Learned estimates of DFT results for known or invented materials:

1. Ce4As2Te (I-42d), (110) surface: ML-r²SCAN surface energy σ 0.9 J/m²